ML estimates

Hf$_{0.39}$Zr$_{0.29}$Ti$_{0.17}$Si$_{0.15}$O$_{2}$ glass
functional: ML-r2SCAN with HSE06's shift
remark: a learned potential made the glass; this method failed a lab check
estimated Tauc band gap: 4.45 eV

Al$_{0.7}$Hf$_{0.28}$La$_{0.02}$O$_{1.64}$ glass
functional: ML-r2SCAN with HSE06's shift
remark: a learned potential made the glass; this method failed a lab check
estimated Tauc band gap: 5.94 eV